Calculated results with some random noise added

Compound & Space group & System & Theory & Remark & Result \\
\hline
diamond cubic Si & Fd-3m & N on Si's site next to interstitial H & approximate HSE & - & binding energy (positive means attraction) for EF at the VBM 1.21 eV \\
α-Al2O3 & R-3c, rhombohedral & Zr–C defect pair (ZrAl–CAl) & approximate HSE & - & binding energy (positive means attraction) for C_Al[+] + Zr_Al[+] ⇌ (C_Al–Zr_Al)[2+] 0.52 eV \\
hexagonal GaN & - & Cd–Cd defect pair (CdGa–CdGa) & approximate HSE & - & binding energy (positive means attraction) for neutral pair from neutral constituents 0.2 eV \\
monoclinic ZnGaInO4 & P2/m, monoclinic & F–Sn defect pair (F_i–Sn_In), ordered alloy & approximate HSE & Sn_In–F_i(0) is lower with its parts further apart; Sn_In–F_i can rearrange into a lower defect; F_i can rearrange into a lower defect & binding energy (positive means attraction) for EF at midgap 0.21 eV \\